1. P-4m2 InGaSb2(001) [zincblende (100)] on Pbcm PbO(100): ML-r²SCAN+rVV10 (remark: this method failed a lab check) work of separation (WoS) 0.29 J m-2
2. KZnF3(110)/Cu2O(110) interface: ML-r²SCAN+rVV10 (remark: this method failed a lab check) work of separation (WoS) 0.90 J m-2